Estimated by a model fitted to DFT

surrogate r2SCAN+rVV10 gives a D022 NbGa3(101)/bcc Ta(100) stack a work of interfacial separation of 4.13 J/m^2.
surrogate r2SCAN+rVV10 predicts that an orthorhombic Cu2SnTe3(010)/orthorhombic GeSe(001) stack (remark: this method failed a lab check: work of separation) has a work of interfacial separation of 0.32 J/m^2.
surrogate r2SCAN+rVV10 gives a fcc Au(100)/hexagonal CuS(0001) stack a work of interfacial separation of 1.62 J/m^2.
surrogate r2SCAN+rVV10 predicts that a tetragonal Ta3B2(100)/cubic NaF(100) stack (remark: this method failed a lab check: work of separation) has a work of interfacial separation of 1.05 J/m^2.
surrogate r2SCAN+rVV10 predicts that a cubic TiIr3(100)/orthorhombic SrBi2Ta2O9(100) stack (remark: this method failed a lab check: work of separation) has a work of interfacial separation of 3.38 J/m^2.
surrogate r2SCAN+rVV10 gives a D03 LaMg3(110)/rhombohedral GeTe(11-20) stack (remark: this method failed a lab check: work of separation) a work of interfacial separation of 1.55 J/m^2.
surrogate r2SCAN+rVV10 gives Rh(001) on Bi2O3(010) (bismite structure) (remark: this method failed a lab check: a work of adhesion's change between two substrates) a work of separation (WoS) of 1.24 J/m^2.
surrogate r2SCAN+rVV10 predicts that a C15 ScNi2(100)/trigonal TiSe2(0001) stack has a work of interfacial separation of 1.99 J/m^2.
surrogate r2SCAN+rVV10 predicts that a tetragonal FePt(001)/tetragonal AgTcO4(112) stack (remark: this method failed a lab check: work of separation) has a work of interfacial separation of 2.28 J/m^2.
surrogate r2SCAN+rVV10 gives Ti(0001) deposited on RuO2(100) (remark: this method has passed no lab check, and failed one on pairs that react) a work of separation (WoS) of 7.75 J/m^2.
surrogate r2SCAN+rVV10 gives a tetragonal WSi2(101)/trigonal MgO2H2(0001) stack (remark: this method failed a lab check: work of separation) a work of interfacial separation of 0.46 J/m^2.
surrogate r2SCAN+rVV10 predicts that a tetragonal CuAl2(101)/tetragonal MnF2(110) stack (remark: this method failed a lab check: work of separation) has a work of interfacial separation of 0.95 J/m^2.
surrogate r2SCAN+rVV10 predicts that a tetragonal TaAs(103)/tetragonal WSi2(101) stack has a work of interfacial separation of 2.07 J/m^2.
surrogate r2SCAN+rVV10 predicts that a hexagonal Hf(10-11)/L12 CuAu3(100) stack has a work of interfacial separation of 4.22 J/m^2.
surrogate r2SCAN+rVV10 gives I4/m Nb5Se4(100) on P6/mmm MgB2(10-11) a work of interfacial separation of 0.68 J/m^2.
surrogate r2SCAN+rVV10 gives a hexagonal NbB2(0001)/orthorhombic CoB(001) stack a work of interfacial separation of 6.62 J/m^2.
surrogate r2SCAN+rVV10 predicts that La(001) on Li2CO3(001) (zabuyelite structure) (remark: this method failed a lab check: a work of adhesion's change between two substrates) has a work of separation (WoS) of 0.43 J/m^2.
surrogate r2SCAN+rVV10 predicts that K(110) deposited on Mo-terminated SrMoO3(001) (remark: this method has passed no lab check, and failed one on pairs that react) has a work of separation (WoS) of 0.79 J/m^2.
surrogate r2SCAN+rVV10 gives Li(110) deposited on B-terminated AlB2(0001) (remark: this method has passed no lab check, and failed one on pairs that react) a work of separation (WoS) of 3.57 J/m^2.
surrogate r2SCAN+rVV10 predicts that a Heusler Co2MnSn(100)/cubic ThN(100) stack has a work of interfacial separation of 3.37 J/m^2.
surrogate r2SCAN+rVV10 gives a cubic ZnSe(111)B/cubic Na2S(111) stack a work of interfacial separation of 0.9 J/m^2.
surrogate r2SCAN+rVV10 gives an orthorhombic Sr2PdO3(001)/tetragonal InGaSb2(100) [zincblende (110)] stack a work of interfacial separation of 0.46 J/m^2.
surrogate r2SCAN+rVV10 predicts that P63/mmc Sr(10-10) on I4/mmm La2BiO2(101) has a work of interfacial separation of 1.73 J/m^2.
surrogate r2SCAN+rVV10 gives a hexagonal AlN(10-10)/α-ThSiO4(110) stack a work of interfacial separation of 1.63 J/m^2.
surrogate r2SCAN+rVV10 gives a tetragonal MoSi2(101)/C15 ScNi2(111) stack a work of interfacial separation of 4.3 J/m^2.
surrogate r2SCAN+rVV10 predicts that a cubic Ta3Al2C(100)/tetragonal VNi3(001) stack has a work of interfacial separation of 4.92 J/m^2.
surrogate r2SCAN+rVV10 gives a tetragonal Cu2CdGeSe4(001)/cubic PtP2(100) stack a work of interfacial separation of 0.86 J/m^2.
surrogate r2SCAN+rVV10 predicts that P21/m MoTe2(001) on Fm-3m Pd(111) has a work of interfacial separation of 1.85 J/m^2.
surrogate r2SCAN+rVV10 predicts that a cubic Mo3Ge(100)/orthorhombic Sr2SnS4(100) stack (remark: this method failed a lab check: work of separation) has a work of interfacial separation of 1.49 J/m^2.
surrogate r2SCAN+rVV10 predicts that an orthorhombic Rb2S3(010)/orthorhombic CuSbS2(100) stack has a work of interfacial separation of 0.42 J/m^2.
surrogate r2SCAN+rVV10 gives a tetragonal Sn(100)/cubic SiGe(110) stack (remark: this method failed a lab check: work of separation) a work of interfacial separation of 1.47 J/m^2.
surrogate r2SCAN+rVV10 gives a cubic MgAl2O4(110)/cubic SnTe(110) stack a work of interfacial separation of 0.56 J/m^2.